| Compound | Space group | Theory | Result |
|---|---|---|---|
| orthorhombic AuLaRaTe3 | Cmcm | ML-r2SCAN+rVV10, without spin-orbit coupling, averaged at 300 K, over all directions | average hole effective mass 0.49 m_0 |
| triclinic O2P4Sn9 | P-1 | ML-r2SCAN meta-GGA | resistivity ρ at 300 K 75 μΩ cm |